Estimates from a network trained on simulations for real and hypothetical materials

At the ML-DFT (r2SCAN) level, La2Pt2Rh3B4 in Fmmm shows a ρλ figure of merit along the worst transport axis of 28.2 ×10⁻¹⁶ Ω m².
At the ML-DFT (r2SCAN) level, SrLaAgO3 in P21/m shows a vib. free energy (600 K) of -127 meV atom⁻¹.